| Crystal | Functional | Remark | Mean bond length ⟨d⟩ [Å] |
|---|---|---|---|
| amorphous Ge41Si15Se44 (at.%) | ML-r²SCAN+rVV10 | a learned potential made the glass | 2.43 |
| amorphous SiO2–ZnO–B2O3 (54.9 mol% SiO2, 35.2 mol% ZnO, 9.9 mol% B2O3) | ML-r²SCAN+rVV10 | a learned potential made the glass | 1.71 |